Neural-network predictions

junction between In₀.₁₂₅Ga₀.₈₇₅N and In₀.₂₅Al₀.₃₁₂₅Ga₀.₄₃₇₅N, (101̄0) orientation, at the in-plane lattice constant of GaN
functional: ML-HSE06+SOC
remark: this method failed a lab check
conduction band step from In₀.₁₂₅Ga₀.₈₇₅N to In₀.₂₅Al₀.₃₁₂₅Ga₀.₄₃₇₅N: 0.04 eV